Surrogate-model predictions

compound, space group, system, method, result
GaAs, -, Ti_Ga–Va_As center, surrogate HSE06, Eb for neutral pair from neutral constituents (> 0 is attractive) 0.99 eV
ZnO, -, Al_Zn–La_Zn center, surrogate HSE06, Eb for neutral pair from neutral constituents (> 0 is attractive) -0.38 eV
beta-Ga2O3, C2/m, P on Ga's site next to P on Ga's site, ML-HSE06, Eb for Fermi level at the host's own trapped hole's level (> 0 is attractive) -0.93 eV
CuAu-I ordered InGaAs2, -, "Cu_In–Te_As center, ordered alloy structure", ML-predicted HSE06, Eb for Cu_In (q = -1) + Te_As (q = +1) ⇌ (Cu_In-Te_As) (q = 0) (> 0 is attractive) 0.61 eV